# Values estimated by a neural network for possibly hypothetical materials

Crystal, Symmetry, Case, Theory, Remark, Result
TlSi₂(PO₄)₃, P3₁, -, ML-r²SCAN, -, average electron effective mass 1.4 m₀
GaSe(0001) (P6̄m2) contacted by orthorhombic Ru₄Si₃(001), -, -, ML-r2SCAN+rVV10 with HSE06 band edges, this method failed a lab check, E_c − E_F at the interface 0.5 eV
AgScO2, R-3m, "Ag and Sc on each other's sites, charge: 0", ML-r²SCAN, -, formation energy of a close antisite pair 5.0 eV
Y₄TiSi₃N₇, P4/mmm, (110) face, ML-r²SCAN, -, workfunction 2.7 eV
Th-Ag-Zn compound ThAgZn₃, I4mm, -, ML-r²SCAN, -, ρ(300 K) 29 μΩ-cm
Au2Ga on GaSb(001), -, -, ML-r2SCAN with HSE06 band edges, this method failed a lab check, E_c − E_F at the interface 0.5 eV
glassy silicon tellurium aluminum oxide (Si0.35Te0.35Al0.3O1.85), -, -, ML-r2SCAN+rVV10, a learned potential made the glass, gravimetric density 3.7 g/cm³
yttrium titanium oxide Y₂TiO₇, C2/m, N replacing O (N_O), ML-r2SCAN with HSE06 band edges, further charges may be stable, acceptor ionization energy (0/1−) 2.4 eV
InGaSi₄Ge₆As₂, Ama2, for T = 300 K, ML-r²SCAN, -, isotopically pure lattice thermal conductivity 20 W/m-K
tetragonal Ba₂ZrO₄(001)/tetragonal Ba₂SnO₄(001), -, -, ML-r2SCAN+rVV10, this method failed a lab check, work of separation W_sep 1.3 J m-2
cubic AlP(110)/tetragonal CuPN₂(110), -, -, ML-r2SCAN+rVV10, this method failed a lab check, work of separation W_sep 1.7 J m-2
Nb-Au-Ga compound Nb₂AuGa₃, P6₃/mmc, (112̄0) face, ML-r²SCAN, -, workfunction 4.5 eV